Estimates, from a fitted model

# ML-estimated band gap [electron volts]
TbCuTeO, 2.1
Si1.26Ge0.74Cl2O3, 6.1
Na₂In₂GeW₃S₁₂, 1.7
NaGe₂.₈₈Cr₀.₁₂P₃, 1.7
KSbP₂O₆, 4.2
KGa(IO₃)₄, 4.1
GaAs₀.₅₃Sb₀.₄₇, 0.80
Mn(SmO₂)₂, 3.2
Sr₂ZnSe₃ (No. 62), 2.8
Al₀.₄Au₀.₆N, 1.6
Cu₄As₂Br₃, 1.7
Sr₁₀MnSb₈, 0.9
BaSn₀.₉₄Hf₀.₀₆Si₃O₉, 6.1
RbNb₂AsS₁₀, 1.8
InSb0.06As0.94, 0.35
KVPbO4, 3.1
Mg₀.₈Cu₀.₂Se, 2.6
La₂ZrTe₅, 0.37
BaRb2GeSe4, 2.7
Cs₃In₂P₃ (No. 64), 1.4
BaBi₂Ge₃O₁₀, 3.6
SrMgBiF, 1.0
Mg₀.₄₅Ni₀.₅₅O, 4.2
In₀.₉Ga₀.₁As₀.₄₈Sb₀.₅₂, 0.22